Estimates, from a fitted model

# ML-estimated forbidden gap [electronvolts]
TbGaO3 | 5.03
BaGeO2 | 3.00
In2Se2.1Te0.9 | 1.56
Cd3.95Cu0.05Bi2I3 | 1.44
Al<sub>0.9</sub>In<sub>0.1</sub>N (P6<sub>3</sub>mc, hexagonal) | 4.95
SbMnVO<sub>5</sub> | 1.76
Ho0.5Nd0.5TaO4 | 4.79
Eu<sub>0.03</sub>Ba<sub>0.97</sub>Cl<sub>2</sub> | 6.45
In<sub>2</sub>N<sub>4</sub>Sr<sub>3</sub> | 1.50
C0.8Si0.2 | 3.55
Co<sub>0.8</sub>Mg<sub>0.2</sub>PS (Pbca, orthorhombic) | 0.53
Ca2MgMoO6 | 2.75
Al1 Nb2 Nd1 O8 | 4.30
Ba<sub>3</sub>Bi<sub>2</sub>S<sub>7</sub> | 1.52
BaAg<sub>2</sub>Se<sub>2</sub> | 1.63
CrCs(PSe<sub>3</sub>)<sub>2</sub> | 1.27